Machine-learning estimates for possibly hypothetical materials (not first-principles results):

With ML-r2SCAN+rVV10, we obtain for Sn3Bi6W2Se4S12 (space group R-3m) a shear elastic modulus of 22.4 GPa.